Estimated by a model fitted to DFT

At the surrogate HSE06 level, the Be interstitial carrying total charge +2 in ZnTe in F-43m (zinc-blende) shows an energy barrier for diffusion (excluding formation) of 0.55 eV.